Surrogate-model predictions

## GaN (gallium nitride), defect pair of substitutional iodine on the nitrogen site and substitutional yttrium on the gallium site (IN–YGa)
ML-HSE06 results
binding energy for EF = Ev + Eg/2 (> 0 is attractive): 0.15 eV

## rhombohedral perovskite lanthanum aluminate, defect pair of substitutional iron on the aluminum site and substitutional silicon on the aluminum site (FeAl–SiAl)
ML-estimated HSE06 results
binding energy for neutral pair from neutral constituents (> 0 is attractive): 2.09 eV

## monoclinic hafnium oxide, defect pair of substitutional tellurium on the oxygen site and substitutional zirconium on the hafnium site (TeO–ZrHf)
surrogate HSE06 results
binding energy for EF = Ev + Eg/2 (> 0 is attractive): 0.16 eV

## 4H-silicon carbide (P63mc), defect pair of substitutional barium on the silicon site and substitutional chlorine on the carbon site (BaSi–ClC)
surrogate HSE06 results
binding energy for Ba(Si) (q = -2) + Cl(C) (q = +1) -> (Ba(Si)–Cl(C)) (q = -1) (> 0 is attractive): 2.53 eV

## α-quartz silica, defect pair of substitutional iron on the silicon site and substitutional gallium on the silicon site (FeSi–GaSi)
ML-estimated HSE06 results
binding energy for neutral pair from neutral constituents (> 0 is attractive): 1.02 eV

## Si (silicon), defect pair of substitutional germanium and a chlorine interstitial defect (Ge(Si)–Cl(i))
ML-predicted HSE06 results
binding energy for EF = Ev + Eg/2 (> 0 is attractive): -0.05 eV

## monoclinic ZrO2 (P21/c), Ni on Zr's site next to interstitial Mn
ML-predicted HSE06 results
binding energy for Ni(Zr) (q = -3) + Mn(i) (q = -1) -> (Ni(Zr)–Mn(i)) (q = -4) (> 0 is attractive): 0.52 eV

## HfZrO4 (HZO) (Pc), defect pair of substitutional cadmium on the hafnium site and substitutional silicon on the hafnium site (CdHf–SiHf), ordered arrangement of the alloy atoms
ML-estimated HSE06 results
binding energy for Cd(Hf) (q = -2) + Si(Hf) (q = 0) -> (Cd(Hf)–Si(Hf)) (q = -2) (> 0 is attractive): 0.57 eV

## wurtzite ZnO (P63mc), Se on O's site next to Ti on Zn's site
surrogate HSE06 results
binding energy for Se(O) (q = 0) + Ti(Zn) (q = +2) -> (Se(O)–Ti(Zn)) (q = +2) (> 0 is attractive): -0.02 eV

## 2H-molybdenum disulfide, defect pair of substitutional boron on the molybdenum site and substitutional titanium on the molybdenum site (BMo–TiMo)
ML-HSE06 results
binding energy for neutral pair from neutral constituents (> 0 is attractive): 0.56 eV

## GaP (gallium phosphide), defect pair of substitutional copper on the gallium site and substitutional yttrium on the gallium site (CuGa–YGa)
ML-HSE06 results
binding energy for Cu(Ga) (q = -2) + Y(Ga) (q = 0) -> (Cu(Ga)–Y(Ga)) (q = -2) (> 0 is attractive): 0.11 eV

## alpha-Al2O3 (R-3c), B on Al's site next to Ca on Al's site
estimated HSE06 results
binding energy for B(Al) (q = +1) + Ca(Al) (q = +1) -> (B(Al)–Ca(Al)) (q = +2) (> 0 is attractive): 0.78 eV